Values estimated by a neural network for known or invented materials (not simulated directly):

ML-PBEsol + SOC gives TiMoN [P3m1] an intrinsic resistivity at 300 K of 19.5 μΩ·cm.